# Output of a DFT surrogate (not simulated directly)

1. Ag2Ca2Sr (P4/mbm): ML-DFT (r2SCAN) ωp 3.47 eV
2. Ti2P3 (Im-3m), (211) facet: ML-DFT (r2SCAN) E_surf 0.63 J/m^2
3. Cu3Au(111) on C(110) (diamond structure): ML-r2SCAN+rVV10 (remark: this method failed a lab check) W_sep 2.89 J/m^2
4. amorphous Te31Sn12In22Se35: ML-r2SCAN+rVV10 (remark: a learned potential made the glass) tensile modulus 26.3 GPa
5. Y3BC3 (C2/m), (010) facet: ML-DFT (r2SCAN) E_vac − EF 3.04 eV
6. 1L-SnS in contact with Pd(100): ML-r2SCAN+rVV10 unrelaxed work of adhesion 2.48 J/m^2
7. C6H6CoNO3P (P-1), Co_N, in the growth that favours it most: ML-r2SCAN with HSE06 band edges (remark: further charges may be stable) formation energy (EF = Eg/2) 2.40 eV
8. Pt13PdBi3InMg4 (Pmc21): ML-DFT (r2SCAN) formation energy from the elements -0.50 eV per atom
9. Al2TeSe3S (I-42d), at 300 K: ML-r2SCAN+rVV10 isotope-pure lattice thermal conductivity (LTC) 3.3 W/(m·K)
10. AsIrRh2F12 (P21/c), at 300 K: ML-DFT (r2SCAN) isotope-pure lattice thermal conductivity (LTC) 2.48 W/(m·K)
11. crystalline ZrNbC2 on amorphous HfO2: ML-DFT (r2SCAN) (remark: a learned potential made the glass; this method failed a lab check) effective gate work function φm,eff 4.04 eV
12. Y2CH (R-3m), (10-14) facet: ML-RPBE DFT-RPBE adsorption energy E_ads of N -1.77 eV